Output of a DFT surrogate for possibly hypothetical materials (not simulated directly).

K$_{8}$PdO$_{6}$ [R$\bar{3}$] by ML-r2SCAN meta-GGA => κ$_{L}$ (avg., isotopically pure, 300 K, r2SCAN-BTE) 1.6 W/m·K
Ba4Cu2As3PO16 [P213], at 300 K by ML-r2SCAN meta-GGA => isotopically pure lattice thermal conductivity 0.7 W/m·K
RbDy(SO4)2 [C2/c] by ML-r2SCAN meta-GGA => κ$_{L}$ (avg., isotopically pure, 300 K, r2SCAN-BTE) 1.5 W/m·K
CuNiSc$_{6}$O$_{12}$ [R$\bar{3}$], temperature: 300 by ML-r2SCAN meta-GGA => κ$_{L}$ (avg., isotopically pure, 300 K, r2SCAN-BTE) 11 W/m·K
LiCaVO$_{4}$ [Immm], at 300 K by ML-r2SCAN meta-GGA => isotopically pure lattice thermal conductivity 5 W/m·K
Ba$_{3}$Mn$_{6}$BAs$_{3}$P$_{4}$ [P$\bar{1}$], at 300 K by ML-r2SCAN meta-GGA => isotopically pure lattice thermal conductivity 2.9 W/m·K
sodium orthotitanate [P$\bar{1}$], at 300 K by ML-r2SCAN meta-GGA => isotopically pure lattice thermal conductivity 4 W/m·K
Hf$_{2}$(CN$_{2}$)N$_{2}$ [P$\bar{3}$m1], temperature: 300 by ML-r2SCAN meta-GGA => κ$_{L}$ (avg., isotopically pure, 300 K, r2SCAN-BTE) 4 W/m·K
YAgS2 [P63/mmc], temperature: 300 by ML-r2SCAN meta-GGA => κ$_{L}$ (avg., isotopically pure, 300 K, r2SCAN-BTE) 3.2 W/m·K
HfMoO$_{4}$ [Cmmm], at 300 K by ML-r2SCAN+U => isotopically pure lattice thermal conductivity 26 W/m·K
CsAg$_{3}$S$_{2}$ [P$\bar{3}$m1], temperature: 300 by ML-r2SCAN meta-GGA => κ$_{L}$ (avg., isotopically pure, 300 K, r2SCAN-BTE) 0.6 W/m·K
Cs$_{2}$CuTaSe$_{4}$ [Fddd], at 300 K by ML-r2SCAN meta-GGA => isotopically pure lattice thermal conductivity 0.6 W/m·K
PbV$_{2}$S$_{6}$ [P2/c], at 300 K by ML-r2SCAN+rVV10 => isotopically pure lattice thermal conductivity 1.5 W/m·K
Y$_{2}$HfS$_{5}$ [Pnma], at 300 K by ML-r2SCAN meta-GGA => isotopically pure lattice thermal conductivity 3 W/m·K
CeInSbO$_{6}$ [P312], temperature: 300 by ML-r2SCAN meta-GGA => κ$_{L}$ (avg., isotopically pure, 300 K, r2SCAN-BTE) 9 W/m·K
Li$_{11}$TiBi$_{5}$ [Cm], at 300 K by ML-r2SCAN meta-GGA => isotopically pure lattice thermal conductivity 1.6 W/m·K
CdBe$_{2}$As$_{2}$ [P$\bar{3}$m1] by ML-r2SCAN meta-GGA => κ$_{L}$ (avg., isotopically pure, 300 K, r2SCAN-BTE) 5 W/m·K
Rb$_{2}$NiS$_{2}$ [Immm], at 300 K by ML-r2SCAN meta-GGA => isotopically pure lattice thermal conductivity 4 W/m·K
ZnGaPS [R3m] by ML-r2SCAN+rVV10 => κ$_{L}$ (avg., isotopically pure, 300 K, r2SCAN-BTE) 35 W/m·K
Na$_{4}$CaP$_{2}$ [R$\bar{3}$m], at 300 K by ML-r2SCAN+rVV10 => isotopically pure lattice thermal conductivity 1.9 W/m·K
AgIn2AsS2 [Cc], temperature: 300 by ML-r2SCAN+rVV10 => κ$_{L}$ (avg., isotopically pure, 300 K, r2SCAN-BTE) 1.1 W/m·K
MnGe$_{2}$Te$_{12}$As$_{6}$ [Pnma], at 300 K by ML-r2SCAN+rVV10 => isotopically pure lattice thermal conductivity 0.6 W/m·K
RbLiHgS$_{2}$ [I$\bar{4}$m2] by ML-r2SCAN meta-GGA => κ$_{L}$ (avg., isotopically pure, 300 K, r2SCAN-BTE) 0.8 W/m·K
Rb$_{6}$Ga$_{16}$Sb$_{3}$As$_{31}$ [I$\bar{4}$2m], temperature: 300 by ML-r2SCAN meta-GGA => κ$_{L}$ (avg., isotopically pure, 300 K, r2SCAN-BTE) 2.0 W/m·K